ML estimates for real and hypothetical materials (not first-principles results):

Calculations on a (100) slab of Li3Ca2NbN4 in C2/c with ML-r2SCAN meta-GGA yield a predicted surface band gap of 1.81 eV. With ML-r2SCAN meta-GGA, we obtain for Mg2RuZn3 in R-3m a reflectance (λ = 450 nm) of 51.4 %. Calculations on Li2Sc2MnCoO6 in Imm2 with ML-r2SCAN+U yield a min(E_non-FM) − EFM of -63 meV per magnetic atom. Calculations on Gd2Ti3Ge4 in Pnma with ML-r2SCAN meta-GGA yield a phonon cutoff frequency of 296 cm-1.